1. interface between largely disordered MoFe and a-HfO2: ML-DFT (r2SCAN) (remark: a learned potential made the glass) unrelaxed work of separation 2.92 J/m²
2. Al0.94Sc0.06O1.306N0.129 glass: ML-DFT (r2SCAN) (remark: a learned potential made the glass) formation energy -2.95 eV/atom
3. V3LiO8 (space group P1, triclinic), T/K = 300: ML-r2SCAN+U isotopically pure lattice thermal conductivity 2.74 W/(m K)
4. Ga2Al2BeTi2MgN8 (space group Pc, monoclinic): ML-DFT (r2SCAN) static dielectric constant 11.2
5. 55ZnO·39.2ZrO2·5.8Al2O3 glass: ML-r2SCAN+rVV10 (remark: a learned potential made the glass) Young's modulus 114 GPa
6. Ca3W2Si3O12 (space group Ia-3d): ML-hybrid DFT (HSE06) electronic permittivity 3.60
7. amorphous SiO2/HfO2 with an oxide layer of 50% Al and 50% Sc: ML-DFT (r2SCAN) (remark: a learned potential made the glass; this method failed a lab check; the HfO2 is largely crystalline) threshold shift -0.018 V
8. Al7Ni5Ca (space group Imm2, orthorhombic): ML-DFT (r2SCAN) bulk modulus 131 GPa
9. C7N2S2F5 (space group C2/c, monoclinic), temperature: 300: ML-DFT (r2SCAN) mean lattice thermal conductivity with one isotope of each element at 300 K by the Boltzmann equation in r2SCAN 1.65 W/(m K)
10. CuRh2Ta (space group Pmmn, orthorhombic): ML-DFT (r2SCAN) estimated band gap 0.00 eV
11. GaZnAsS (space group R3m, rhombohedral), Si incorporated on the Ga sublattice: ML-hybrid DFT (HSE06) (remark: further charges may be stable) transition level above valence band (+1/0) 1.92 eV
12. MnSb28Se9O35 (space group P42/m): ML-r2SCAN+rVV10 (remark: without LO-TO splitting) highest zone-center phonon frequency 683 cm⁻¹
13. TlFeMg6 (space group Pm-3, cubic), (201)-oriented surface: ML-DFT (r2SCAN) work function 3.72 eV
14. Pnma CaSnO3(001) on Pnma YCuS2(100): ML-r2SCAN+rVV10 with HSE06 band edges valence offset (film less substrate) -2.72 eV
15. Ni3Cr (space group Pm-3m, cubic), (100)-oriented surface: ML-DFT (r2SCAN) adsorption energy of F by r2SCAN -1.25 eV
16. HgZn2Ge3Sb6 (space group I-42d, tetragonal): ML-hybrid DFT (HSE06) electronic permittivity 18.0
17. YMg14Sn (space group P4/mmm): ML-DFT (r2SCAN) plasma frequency 4.51 eV
18. Ta2Ni/CdSe (000-1) contact: ML-DFT (r2SCAN) interface energy 0.51 J/m²
19. CoBO3 (space group R-3, rhombohedral), migration of the Co vacancy, ion charge: 2, path: the easiest: ML-HSE06 on a learned potential's paths migration barrier 2.89 eV
20. Zn9Sr3B2N7 (space group Pm-3m, cubic), (110)-oriented surface: ML-DFT (r2SCAN) surface energy 0.67 J/m²
21. YRbTe2 (space group R-3m, rhombohedral), (01-15)-oriented surface: ML-DFT (r2SCAN) ionization potential 4.51 eV
22. Tl (0001) coating on InTaO4 (010) (wolframite type): ML-r2SCAN+rVV10 (remark: this method failed a lab check) work of separation 0.74 J/m²
23. Sc4TlN3 (space group P6_3/mmc, hexagonal), (0001)-oriented surface: ML-DFT (r2SCAN) work function 4.43 eV
24. F-43m ZnS(110) on P63/mmc WSe2(0001): ML-r2SCAN+rVV10 with HSE06 band edges valence offset (film less substrate) -1.64 eV
25. Sc2Si6As6Se15 (space group P1, triclinic): ML-DFT (r2SCAN) bulk modulus 17.1 GPa
26. La6ZnAu (space group I4/mmm): ML-DFT (r2SCAN) plasma frequency 2.84 eV
27. SnBi4ON2 (space group P-6m2, hexagonal): ML-DFT (r2SCAN) estimated band gap 0.00 eV
28. AlNiBaSi2 (space group P4_2/mmc, tetragonal), neutral vacancy on the Al sublattice, Al-rich regime: ML-DFT (r2SCAN) formation energy 1.57 eV
29. HfS2 (0001)/TbMg (110) interface, coincidence cell 2: ML-r2SCAN+rVV10 (remark: this method failed a lab check) work of separation 1.68 J/m²
30. GaMgBa (space group P2_1/c, monoclinic): ML-DFT (r2SCAN) plasma frequency 2.10 eV
31. As13Te18Se54S15 glass: ML-r2SCAN+rVV10 (remark: a learned potential made the glass) density 4.35 g/cm³
32. AgNbO3/PbSnO3 on SrTiO3(001): an ML model of a dielectric-dependent hybrid with spin–orbit coupling (remark: this method failed a lab check) electron barrier from the first layer into the second 0.70 eV